BaBeSiIr3 (I212121)
functional: ML-r2SCAN+rVV10
bulk modulus B: 152 GPa

TiCuNa2O4 (P-1)
functional: ML-r2SCAN+U
bulk modulus B: 110 GPa

Pt3CuGaMn2Rb6 (P-1)
functional: ML-r2SCAN+rVV10
bulk modulus B: 18.7 GPa

ZnK2Se2 (Ibam)
functional: ML-r2SCAN+rVV10
bulk modulus B: 25.8 GPa